Predictions of a model fitted to DFT for materials that may not exist

intermetallic YZr<sub>2</sub>Co<sub>9</sub> (space group R-3m, no. 166) by ML-DFT-r2SCAN => crystal density 8.1 g/cc
MnCo3Ni4B4 (space group P-3m1) by ML-DFT-r2SCAN => crystal density 7.7 g/cc
protactinium yttrium carbide (PaYC) (space group P4<sub>2</sub>/mmc, no. 131) by ML-DFT-r2SCAN => crystal density 8.4 g/cc
intermetallic Mn<sub>2</sub>Ni<sub>3</sub>Rh<sub>3</sub> (space group Fmmm, no. 69) by ML-DFT-r2SCAN => crystal density 10 g/cc
Hf2MgS (space group R-3m) by ML-DFT-r2SCAN => crystal density 8.6 g/cc
iron cobalt antimonide (FeCoSb<sub>2</sub>) (space group Pmn2<sub>1</sub>, no. 31) by ML-DFT-r2SCAN => crystal density 8.5 g/cc
rubidium protactinium oxide (RbPaO<sub>3</sub>) (space group Ama2, no. 40) by ML-DFT-r2SCAN => crystal density 7.0 g/cc
intermetallic Eu<sub>2</sub>Y<sub>2</sub>PtAu (space group Cm, no. 8) by ML-r2SCAN+rVV10 => crystal density 8.6 g/cc
Ce<sub>3</sub>Fe<sub>2</sub>TcHg<sub>3</sub>Rh<sub>3</sub> (space group Cmcm, no. 63) by ML-DFT-r2SCAN => crystal density 11 g/cc
AlHF<sub>2</sub> (space group Cc, no. 9) by ML-DFT-r2SCAN => crystal density 2.6 g/cc
Cu5O2(NbO4)2 (space group P-1) by ML-r2SCAN+U+rVV10 => crystal density 5.6 g/cc
tantalum copper carbide (Ta<sub>4</sub>CuC) (space group P-3m1, no. 164) by ML-DFT-r2SCAN => crystal density 15 g/cc